Estimated by a model fitted to DFT

Within surrogate HSE06, the As_N–Mn_Al pair in 2H-aluminum nitride (remark: shallow levels aren't counted) is found to have a (0/-) thermodynamic transition level above the valence band edge of 3.01 eV.
Within ML-predicted HSE06, the Si_Hf–Cl_i pair in hafnon (hafnium silicate) (remark: shallow levels aren't counted) is found to have a (2-/3-) thermodynamic transition level above the valence band edge of 5.79 eV.
Within estimated HSE06, the Al_Hf–Si_O pair in monoclinic hafnium oxide (remark: shallow levels aren't counted) is found to have a (+/-) thermodynamic transition level above the valence band edge of 3.51 eV.
The Hf_Al–P_Al pair in alpha-alumina [R-3c] was studied in ML-HSE06 (remark: shallow levels aren't counted), where its (3+/+) thermodynamic transition level above the valence band edge equals 3.96 eV.